Surrogate-model predictions

{"formula": "Fm-3m PrH2(111) on Fm-3m SnF3(111)", "xc": "ML-predicted r2SCAN+rVV10", "remark": "this method failed a lab check: work of separation", "work of separation [J m-2]": 1.35}
{"formula": "hexagonal Tm(0001)/orthorhombic Pt2Ge3(100) stack", "xc": "ML-predicted r2SCAN+rVV10", "work of separation [J m-2]": 4.01}
{"formula": "orthorhombic Ca3SiO(100)/tetragonal MnF2(100) stack", "xc": "ML-predicted r2SCAN+rVV10", "work of separation [J m-2]": 1.69}
{"formula": "cubic Pd3Sn(100)/cubic ErMg(100) stack", "xc": "ML-predicted r2SCAN+rVV10", "work of separation [J m-2]": 4.07}
{"formula": "R-3c InBO3(10-11) on R-3m KYS2(10-14)", "xc": "ML-predicted r2SCAN+rVV10", "work of separation [J m-2]": 0.92}
{"formula": "trigonal PtSe2(0001)/W(111) [Im-3m] stack", "xc": "ML-predicted r2SCAN+rVV10", "work of separation [J m-2]": 2.17}
{"formula": "P63/mmc K3P(10-10) on Pnnm FeP2(010)", "xc": "ML-predicted r2SCAN+rVV10", "work of separation [J m-2]": 0.7}
{"formula": "Fm-3m Co(100) on P6/mmm ScB2(0001)", "xc": "ML-predicted r2SCAN+rVV10", "work of separation [J m-2]": 5.41}
{"formula": "cubic YbIn(111)/cubic Ir(111) stack", "xc": "ML-predicted r2SCAN+rVV10", "work of separation [J m-2]": 3.4}
{"formula": "orthorhombic Ti6Ge5(010)/cubic TiIr3(110) stack", "xc": "ML-predicted r2SCAN+rVV10", "work of separation [J m-2]": 5.53}
{"formula": "orthorhombic HfSi(001)/tetragonal NbGa3(101) stack", "xc": "ML-predicted r2SCAN+rVV10", "work of separation [J m-2]": 2.79}
{"formula": "P213 RuGe(100) on Pna21 BiInO3(100)", "xc": "ML-predicted r2SCAN+rVV10", "work of separation [J m-2]": 1.18}
{"formula": "tetragonal NbIr(101)/rhombohedral SbI3(01-12) stack", "xc": "ML-predicted r2SCAN+rVV10", "remark": "this method failed a lab check: work of separation", "work of separation [J m-2]": 1.73}
{"formula": "Cu(111) on Si-ended Ti3SiC2(0001) (312 MAX structure)", "xc": "ML-predicted r2SCAN+rVV10", "remark": "this method has passed no lab check, and failed one on pairs that react", "work of separation [J m-2]": 3.37}
{"formula": "P6/mmm LaGa2(10-11) on I4/mmm TiH2(101)", "xc": "ML-predicted r2SCAN+rVV10", "work of separation [J m-2]": 1.57}
{"formula": "tetragonal WSi2(001)/monoclinic Ni5Ge3(100) stack", "xc": "ML-predicted r2SCAN+rVV10", "work of separation [J m-2]": 4.1}